# Neural-network predictions

Cd$_{3}$ZnCaTe$_{5}$ (114) surface (P-4m2, no. 115)
functional: ML-DFT-r2SCAN
r²SCAN ΔE$_{ads}$(N): 1.87 eV

CaScNb2 (Fm-3m), (110) surface
functional: ML-DFT-r2SCAN
vacuum work function: 3.13 eV

rutile-structured SiO$_{2}$(110)–Al$_{3}$Sc(111) interface
functional: ML-r2SCAN+rVV10
remark: this method failed a lab check
work of separation: 1.08 J m⁻²

largely disordered Ba$_{3}$Ru on amorphous HfO$_{2}$, interfacial oxygen 4.5 nm⁻²
functional: ML-DFT-r2SCAN
remark: a learned potential made the glass
work per unit area to separate the interface without relaxation: 2.77 J m⁻²

La$_{2}$O$_{3}$(0001)–In(101) interface
functional: ML-r2SCAN+rVV10
remark: this method failed a lab check
work of separation: 0.62 J m⁻²

Pt$_{3}$Ga$_{22}$Al$_{3}$Yb$_{3}$La$_{6}$ (P2/m, no. 10)
functional: ML-DFT-r2SCAN
ΔE$_{f}$: -0.72 eV per atom

Au$_{3}$YO$_{3}$ (P1, no. 1)
functional: ML-DFT-r2SCAN
estimated band gap E$_{g}$: 0.09 eV

amorphous indium-tellurium-selenium (24 at.% In, 28 at.% Te and 48 at.% Se)
functional: ML-r2SCAN+rVV10
remark: a learned potential made the glass
dens.: 5.45 g/cm³